Estimated by a model fitted to DFT

- β-Si3N4, complex formed by a La dopant on a Si site and a Si vacancy: estimated HSE06 (remark: shallow levels aren't counted) (-2/-3) CTL above the VBM 2.68 eV
- tetragonal SrTiO3 in I4/mcm, Fe on Ti's site next to Si on Sr's site: estimated HSE06 (remark: shallow levels aren't counted) (-1/-2) CTL above the VBM 3.09 eV
- β-Ga2O3 in C2/m, complex formed by a Fe dopant on a Ga site and a Ta dopant on a Ga site: ML-predicted HSE06 (remark: shallow levels aren't counted) (+2/+1) CTL above the VBM 2.85 eV
- 4H-SiC, complex formed by a Sc dopant on a Si site and interstitial Cl: estimated HSE06 (remark: shallow levels aren't counted) (0/-2) CTL above the VBM 2.81 eV
- m-HfO2, complex formed by a Cd dopant on a Hf site and a Sn dopant on a Hf site: ML-estimated HSE06 (remark: shallow levels aren't counted) (+1/0) CTL above the VBM 0.38 eV
- diamond (C), complex formed by substitutional Zn and interstitial Be: ML-HSE06 (remark: shallow levels aren't counted) (+1/0) CTL above the VBM 0.9 eV
- Si, complex formed by substitutional As and interstitial Na: ML-predicted HSE06 (remark: shallow levels aren't counted) (+2/0) CTL above the VBM 0.87 eV
- Si2N2O in Cmc21, Al on Si's site next to interstitial Fe: ML-estimated HSE06 (remark: shallow levels aren't counted) (+1/0) CTL above the VBM 1.43 eV
- wurtzite BeO in P63mc, B on Be's site next to Mo on Be's site: ML-predicted HSE06 (remark: shallow levels aren't counted) (+2/+1) CTL above the VBM 4.65 eV
- GaN, complex formed by an Al dopant on a Ga site and a W dopant on a Ga site: ML-estimated HSE06 (remark: shallow levels aren't counted) (+3/+2) CTL above the VBM 1.2 eV
- GaAs, complex formed by a Si dopant on a Ga site and interstitial C: estimated HSE06 (remark: shallow levels aren't counted) (+1/0) CTL above the VBM 0.68 eV
- rutile SnO2 in P42/mnm, Mg on Sn's site next to N on O's site: estimated HSE06 (remark: shallow levels aren't counted) (+4/+3) CTL above the VBM 0.62 eV
- 2H-WS2 in P6_3/mmc, complex formed by a Ga dopant on a W site and a Nb dopant on a W site: surrogate HSE06 (remark: shallow levels aren't counted) (-2/-3) CTL above the VBM 1.04 eV
- MgO, complex formed by an Al dopant on a Mg site and a Ge dopant on a Mg site: estimated HSE06 (remark: shallow levels aren't counted) (+1/-1) CTL above the VBM 5.58 eV
- bixbyite In2O3 in Ia-3, complex formed by a Be dopant on an In site and a Cl dopant on an O site: ML-HSE06 (remark: shallow levels aren't counted) (+2/+1) CTL above the VBM 0.51 eV
- AlN, complex formed by a S dopant on a N site and interstitial vanadium: surrogate HSE06 (remark: shallow levels aren't counted) (+2/+1) CTL above the VBM 3.43 eV
- monoclinic InGaZnO4 in P2/m, complex formed by an Ag dopant on a Ga site and a Ca dopant on an In site, long-range-ordered alloy: ML-predicted HSE06 (remark: shallow levels aren't counted) (-1/-2) CTL above the VBM 1.27 eV
- monoclinic HfZrO4 in Pc, complex formed by a Ca dopant on a Zr site and a Fe dopant on a Zr site, long-range-ordered alloy: ML-HSE06 (remark: shallow levels aren't counted) (0/-1) CTL above the VBM 1.09 eV
- alpha-quartz SiO2 in P3_221, complex formed by a Te dopant on an O site and an O vacancy: ML-HSE06 (remark: shallow levels aren't counted) (0/-1) CTL above the VBM 7.16 eV
- ZnO, complex formed by a C dopant on an O site and a N dopant on an O site: ML-HSE06 (remark: shallow levels aren't counted) (+3/+1) CTL above the VBM 1.24 eV
- hafnon (HfSiO4), complex formed by a Ba dopant on a Hf site and a Si antisite on the Hf site: ML-HSE06 (remark: shallow levels aren't counted) (-2/-3) CTL above the VBM 5.96 eV
- GaSb, complex formed by a Ge dopant on a Ga site and interstitial Na: surrogate HSE06 (remark: shallow levels aren't counted) (+2/0) CTL above the VBM 0.61 eV
- ZnTe, complex formed by a Cd dopant on a Zn site and interstitial F: ML-estimated HSE06 (remark: shallow levels aren't counted) (0/-1) CTL above the VBM 0.16 eV
- CuAu-type InGaAs2, complex formed by a Ga vacancy and interstitial Co, long-range-ordered alloy: ML-estimated HSE06 (remark: shallow levels aren't counted) (0/-1) CTL above the VBM 0.15 eV
- cubic Y2O3, complex formed by a C dopant on an O site and an In dopant on an Y site: ML-estimated HSE06 (remark: shallow levels aren't counted) (0/-1) CTL above the VBM 3.33 eV
- A-type La2O3, complex formed by a Zr dopant on a La site and interstitial Na: ML-HSE06 (remark: shallow levels aren't counted) (-1/-2) CTL above the VBM 5.26 eV
- sapphire (Al2O3), complex formed by a Fe dopant on an Al site and interstitial Li: ML-predicted HSE06 (remark: shallow levels aren't counted) (-1/-2) CTL above the VBM 8.04 eV
- m-ZrO2, complex formed by a Ni dopant on a Zr site and a Zr antisite on the O site: surrogate HSE06 (remark: shallow levels aren't counted) (-1/-2) CTL above the VBM 4.14 eV
- zinc-blende SiGe in F-43m, complex formed by interstitial O and a Si interstitial, long-range-ordered alloy: estimated HSE06 (remark: shallow levels aren't counted) (+2/0) CTL above the VBM 0.54 eV
- zinc-blende InP in F-43m, As on In's site next to Te on P's site: estimated HSE06 (remark: shallow levels aren't counted) (+3/+2) CTL above the VBM 0.04 eV
- zinc-blende BN, complex formed by a Se dopant on a N site and a N vacancy: surrogate HSE06 (remark: shallow levels aren't counted) (+1/0) CTL above the VBM 3.38 eV